Surrogate-model predictions (not simulated directly)

BaYAgSe2S (Cmcm) was studied in ML-r²SCAN, where its high-frequency edge of the phonon DOS equals 270 1/cm. RhAu2Bi4 intermetallic (C2/m, no. 12) was studied in ML-r2SCAN+rVV10, where its N(E_F) including spin-orbit coupling equals 0.453 per eV per atom. the hafnium platinum silicide Hf4PtSi3 (Pmm2, no. 25) was studied in ML-r²SCAN, where its 700–1350 nm absorption cross section per volume of a sphere in water in the small-particle limit equals 5.25 μm²/μm³. CrSn2 intermetallic (Fddd, no. 70) was studied in ML-r²SCAN, where its Im ε_inter at ħω = 5 eV equals 8.00. Within ML-r2SCAN+rVV10 shifted to the HSE06 gap, C3H5InO2 (P21/c, no. 14) is found to have a threshold energy for direct absorption of 1 per micrometer of 4.91 eV. Within ML-r2SCAN+rVV10, ordered Mg2.5Zn0.5Bi2 (C2, no. 5) is found to have an Im ε_inter at ħω = 1 eV of 5.35. Within ML-r2SCAN and r2SCAN+rVV10, the bismuth indium gallium selenide BiIn2GaSe6 (P21/m, no. 11) is found to have a refraction index of 2.93. Within ML-r2SCAN + spin-orbit coupling, ZrGeO3S (Cmc21, no. 36) is found to have a r2SCAN band gap with spin-orbit coupling of 2.78 eV.